# Values estimated by a neural network for materials that may not exist (not simulated directly)

CoCu(10-13) surface in #194; ML-BEEF-vdW, on RPBE's structures; adsorption energy ΔE_O calculated with the BEEF-vdW functional: -0.03 eV